Estimates only: a machine-learned model predicted what each named method would give, and no value below is a calculation or measurement. Some random noise has been added.

For a vacancy of Ga next to Se on P's site in zinc-blende GaP (F-43m), ML-estimated DFT-HSE06 gives the binding energy (positive if they attract) (between neutral defects) as about 2.8 eV.
ML-estimated DFT-HSE06 binding energy Eb for neutral defects (energy cost of separating the pair) for As on Zn's site next to interstitial Pd in zinc-blende ZnSe (F-43m): 2.1 eV.
As for Sn on In's site next to interstitial Cr in bixbyite In2O3 (Ia-3), the complex binding energy for neutral pair from neutral constituents (positive if bound) with ML-estimated DFT-HSE06 comes out at -0.45 eV.
With exchange and correlation described by ML-estimated DFT-HSE06, the pair binding energy (energy cost of separating the pair) for neutral pair from neutral constituents for the complex formed by germanium substituting for gallium and molybdenum substituting for gallium (GeGa–MoGa) in cubic GaAs is about 0.1 eV.
Turning to the $\mathrm{Sc_{Cd}}$–$\mathrm{Y_{Cd}}$ pair in cubic CdTe, the ML-estimated DFT-HSE06 pairing energy (neutral defects, energy released on pairing) amounts to 0.3 eV.
For the binding energy (positive if they attract) (between neutral defects) for the v_{O}–Ge_{Mg} center in rock salt MgO, the ML-estimated DFT-HSE06 value is 1.5 eV.
The binding energy (positive if they attract) (between neutral defects) that ML-estimated DFT-HSE06 assigns to As on O's site next to Cd on In's site in bixbyite In2O3 (Ia-3) is 1.49 eV.
Question: For a defect pair of silver at the silicon position and arsenic at the silicon position (AgSi–AsSi) in 4H-carborundum, what is the complex binding energy for neutral pair from neutral constituents (energy cost of separating the pair) in ML-estimated DFT-HSE06? Answer: 2.4 eV.
The pair binding energy (positive means attraction) for neutral pair from neutral constituents for Al on Ga's site next to interstitial Li in zinc-blende GaP (F-43m), according to ML-estimated DFT-HSE06, is 0.6 eV.
Our ML-estimated DFT-HSE06 estimate of the binding energy (positive if they attract) (between neutral defects) for the bismuth–barium complex ($\mathrm{Bi_{B}}$–$\mathrm{Ba_{B}}$) in cubic BAs is 1.80 eV.
